{"formula": "Mg5Ga10Si16", "sg": "F-43m", "xc": "ML-r2SCAN", "rms Fermi velocity [×10⁵ m/s]": 3.8}
{"formula": "AuGeSb", "sg": "C2", "xc": "ML-r2SCAN+rVV10", "rms Fermi velocity [×10⁵ m/s]": 3.6}